- Mg3In5S3 (P-62m): ML-r2SCAN meta-GGA product of resistivity and electron mean free path along the most favourable axis 16 ×10⁻¹⁶ Ω m²
- LaSi (Pnma): ML-r2SCAN meta-GGA product of resistivity and electron mean free path along the most favourable axis 15 ×10⁻¹⁶ Ω m²
- Y4SnC2S (P-6m2): ML-r2SCAN meta-GGA product of resistivity and electron mean free path along the most favourable axis 25 ×10⁻¹⁶ Ω m²
- SrFeAuP (P4/nmm): ML-r2SCAN meta-GGA product of resistivity and electron mean free path along the most favourable axis 24 ×10⁻¹⁶ Ω m²
- Ni2GeSi (Amm2): ML-r2SCAN meta-GGA product of resistivity and electron mean free path along the most favourable axis 11 ×10⁻¹⁶ Ω m²
- TaTi56Co10 (I-4m2): ML-r2SCAN meta-GGA product of resistivity and electron mean free path along the most favourable axis 23 ×10⁻¹⁶ Ω m²
- Zr2SiSe (P63/mmc): ML-r2SCAN meta-GGA product of resistivity and electron mean free path along the most favourable axis 27 ×10⁻¹⁶ Ω m²
- K3SrLa2TaFeO12 (P4/nmm): ML-r2SCAN+U product of resistivity and electron mean free path along the most favourable axis 64 ×10⁻¹⁶ Ω m²
- TiMnBIr4W (Pmm2): ML-r2SCAN meta-GGA product of resistivity and electron mean free path along the most favourable axis 12 ×10⁻¹⁶ Ω m²
- W6Ni7 (R-3m): ML-r2SCAN meta-GGA product of resistivity and electron mean free path along the most favourable axis 14 ×10⁻¹⁶ Ω m²
- Ca2Rh2Zn3 (C2/m): ML-r2SCAN meta-GGA product of resistivity and electron mean free path along the most favourable axis 13 ×10⁻¹⁶ Ω m²
- FeCoSn2Te2 (Immm): ML-r2SCAN meta-GGA product of resistivity and electron mean free path along the most favourable axis 27 ×10⁻¹⁶ Ω m²